Predictions of a model fitted to DFT for real and hypothetical materials.

[ML-r²SCAN] TiNiV in P6₃/mmc, neutral titanium vacancy defect (Va_Ti), Ti-rich limit: energy of formation = 2.6 eV
[ML-r²SCAN+rVV10] CuInTeS in I212121, neutral S vacancy, S-rich: energy of formation = 2.3 eV
[ML-r²SCAN] MoNi₇Si₈ in P1̄, neutral molybdenum vacancy defect (Vac_Mo), Mo-rich limit: energy of formation = 2.3 eV
[ML-r²SCAN] Ta₈O₂I₃ in R3̄m, neutral iodine vacancy defect (Vac_I), I-rich limit: energy of formation = 1.9 eV
[ML-r²SCAN] Mg₂TeO₅ in Pmm2, neutral magnesium vacancy defect (Vac_Mg), Mg-rich limit: energy of formation = 9.6 eV
[ML-r²SCANh] ZrO₂ in P4₂/mnm, neutral oxygen vacancy defect (Vac_O), O-rich limit: energy of formation = 7.0 eV
[ML-r²SCAN] Mg₄As₂Se in R3̄m, neutral selenium vacancy defect (Vac_Se), Se-rich limit: energy of formation = 4.5 eV
[ML-r²SCAN] Rb₂MgZn₂Si₂H₁₀ in C2/c, neutral zinc vacancy defect (Vac_Zn), Zn-rich limit: energy of formation = 0.7 eV
[ML-r²SCAN] CdAl₂SiP₄ in I4̄2m, neutral silicon vacancy defect (Vac_Si), Si-rich limit: energy of formation = 3.8 eV
[ML-r²SCAN] RbTlGdTaO₅ in C2, neutral thallium vacancy defect (Vac_Tl), Tl-rich limit: energy of formation = 2.3 eV
[ML-r²SCAN+rVV10] Ag₃Ga₃Te₄S₂ in C2, neutral tellurium vacancy defect (Vac_Te), Te-rich limit: energy of formation = 2.1 eV
[ML-r²SCAN] Sc₂NbC₃ in P3̄m1, neutral carbon vacancy defect (Vac_C), C-rich limit: energy of formation = -0.5 eV
[ML-r²SCAN] Ga₄Ge₃ in Pm, neutral germanium vacancy defect (Vac_Ge), Ge-rich limit: energy of formation = 1.7 eV
[ML-r²SCAN] NaAlSnP₂ in Pnma, neutral phosphorus vacancy defect (Vac_P), P-rich limit: energy of formation = 2.7 eV
[ML-r²SCAN+rVV10] Rb₂CuVS₄ in Fddd, neutral vanadium vacancy defect (Va_V), V-rich limit: energy of formation = 5.9 eV
[ML-r²SCAN+rVV10] Li₉NdGaBi₃Te₅ in C2/m, neutral tellurium vacancy defect (Vac_Te), Te-rich limit: energy of formation = 3.3 eV